Estimates, from a fitted model

For each compound: ML-estimated band-gap energy [eV]; ML-estimated thermal conductivity [W m⁻¹ K⁻¹]; ML-estimated high-frequency dielectric constant
AuIn5Se8 | 1.10 1.27 7.4
K3Sr5P3O14 | 6.86 1.60 2.84
Cu0.5GePb1.4Sr0.35S4 | 1.69 0.52 7.6
BaMg2N2 | 2.32 4.45 5.6
Cs0.33Rb0.67SnI3 | 1.48 0.302 5.9
LiTlO2 | 2.40 3.91 5.1
VAg(ClO4)2 | 2.56 1.01 3.69
Sn0.26In0.74Te | 0.38 0.62 17.4
Cc Na2Te6GeCr2 | 0.45 0.76 10.0
SnPb2Se6 | 0.66 0.91 13.1
Zn0.05Al0.8Sb0.95Te0.2 | 1.19 4.44 11.2
C2/m PbNd2O4 | 3.32 1.77 5.1
V2Sr4S6O21 | 2.79 1.76 2.87
YLaSeO2 | 3.47 5.2 5.1
RbNdHgSe3 | 2.36 0.66 5.9
Ge6Sb3As3SO18 | 3.54 2.00 3.84
Ga5Cd4CsSe12 | 2.28 1.03 5.9
CdNaSb3S6 | 1.83 0.81 8.2
LiBa2Ga0.92Al0.08S4 | 3.51 1.47 4.76
SnTe0.59Se0.41 | 0.34 0.99 32.0
RbCu2BBr2O3 | 2.87 2.07 3.15
Cs2Sc6HgGe3S17 | 2.23 1.12 5.6
BiBr0.92Cl0.08O | 2.75 0.91 6.2
Al6Mg5GeTe6Se10 | 2.42 1.55 5.6
ZnLu2Se4 | 1.86 2.14 6.1
CoHf9N13 | 1.94 4.70 7.9
CsPb0.84Sn0.16I3 | 1.56 0.250 5.8
Ta2S3 | 0.60 4.79 15.9
BiDyAs2O8 | 3.72 2.13 4.08
Tl3PS3 | 2.02 0.451 8.0
Zn0.98Hg0.02Te | 2.09 6.5 7.4
P-3m1 Al2Mg2Se2S3 | 3.52 3.60 5.1